tetragonal NOTi4 (I4_1md), (101) facet / ML-RPBE / adsorption energy of O by RPBE: -3.18 eV
orthorhombic BeCs2S4V (Fddd), (131) facet / an ML model of the study of adsorption in HSE06+D4 (starting from r2SCAN+rVV10's structures) / adsorption energy of H by HSE06+D4: -0.06 eV
cubic MoN4Ti3 (Pm-3m), (100) facet / ML-r²SCAN / adsorption energy of CO by r2SCAN: -1.52 eV
orthorhombic Ge5Sb5Ti4W (Fmmm), (100) facet / ML-r²SCAN / adsorption energy of H by r2SCAN: -0.54 eV
monoclinic Mo2NW (P2_1/m), (11-2) facet / ML-RPBE / adsorption energy of N by RPBE: -1.64 eV
hexagonal Al2C2Cr2Ti (P6_3/mmc), (10-10) facet / an ML model of the study of adsorption in HSE06+D4 (starting from r2SCAN's structures) / adsorption energy of S by HSE06+D4: -2.32 eV
orthorhombic AsReTa (Pnma), (210) facet / an ML model of the study of adsorption in HSE06 (starting from r2SCAN's structures) / adsorption energy of H by HSE06: -0.86 eV
rhombohedral calcium manganese oxide (CaMnO3) (R-3), (0001) facet / an ML model of the study of adsorption in HSE06+D4 (starting from r2SCAN's structures) / adsorption energy of H by HSE06+D4: -0.44 eV
NbMoGa2O2 (Pmma), (001) surface / ML-r²SCAN / adsorption energy of OH by r2SCAN: -0.23 eV
YZr4As (C2/c), (100) surface / ML-RPBE / adsorption energy of N by RPBE: -3.06 eV
rhombohedral Pr4Pt7Ru (R-3m), (0001) facet / ML-r²SCAN / adsorption energy of H2O by r2SCAN: -0.98 eV
orthorhombic Ca6MgPd2 (Immm), (001) facet / ML-r²SCAN / adsorption energy of C by r2SCAN: 2.80 eV
cubic MnNi4Pa (F-43m), (110) facet / ML-BEEF-vdW, on RPBE's structures / adsorption energy of S by BEEF-vdW: -2.57 eV
rhombohedral CGe5N4 (R-3m), (10-110) facet / ML-r²SCAN / adsorption energy of S by r2SCAN: -0.94 eV
triclinic Au2Pd3V2 (P-1), (10-1) facet / ML-r²SCAN / adsorption energy of F by r2SCAN: -1.32 eV
cubic columbium carbide (NbC) (Fm-3m), (111) facet / ML-RPBE / adsorption energy of CO by RPBE: -2.07 eV
monoclinic BBiMnY2 (C2/m), (110) facet / ML-r²SCAN / adsorption energy of HCOO by r2SCAN: -3.74 eV
tetragonal Pd9YZn2 (P4/mmm), (112) facet / ML-RPBE / adsorption energy of H by RPBE: -0.49 eV
tetragonal CaMn2NiV (I-4m2), (001) facet / an ML model of the study of adsorption in HSE06+D4 (starting from r2SCAN's structures) / adsorption energy of O by HSE06+D4: -2.08 eV
rhombohedral C2OTa (R-3m), (10-14) facet / ML-RPBE / adsorption energy of OH by RPBE: -0.29 eV
NiW4S8 (R3m), (11-20) surface / ML-RPBE / adsorption energy of Cl by RPBE: -1.27 eV
orthorhombic AlCoFeV (Pbcn), (010) facet / ML-r²SCAN / adsorption energy of COOH by r2SCAN: -2.02 eV
Al2GeTe (Cmcm), (112) surface / an ML model of the study of adsorption in HSE06+D4 (starting from r2SCAN's structures) / adsorption energy of CO by HSE06+D4: -0.66 eV
cubic FeMo3NNi (P2_13), (210) facet / ML-RPBE / adsorption energy of C by RPBE: 1.16 eV
Ti8Sn (Cmcm), (221) surface / ML-r²SCAN / adsorption energy of H by r2SCAN: -1.38 eV
monoclinic Hf3P2Zr2 (C2/m), (100) facet / an ML model of the study of adsorption in HSE06+D4 (starting from r2SCAN's structures) / adsorption energy of H by HSE06+D4: -1.53 eV
Ag2Ga3Al3 (P-4m2), (112) surface / ML-r²SCAN / adsorption energy of F by r2SCAN: -1.46 eV
tetragonal Ir3Rh (I4/mmm), (103) facet / ML-r²SCAN / adsorption energy of O by r2SCAN: 0.29 eV
orthorhombic La3Pd4 (Cmcm), (130) facet / ML-RPBE / adsorption energy of O by RPBE: -2.24 eV
orthorhombic Al2NiYb (Cmcm), (010) facet / ML-r²SCAN / adsorption energy of Cl by r2SCAN: -2.92 eV
Bi2Sn3S6 (R-3m), (0001) surface / an ML model of the study of adsorption in HSE06+D4 (starting from r2SCAN's structures) / adsorption energy of S by HSE06+D4: 1.10 eV
ZrCoPd (P-62m), (11-21) surface / ML-RPBE / adsorption energy of H by RPBE: -0.73 eV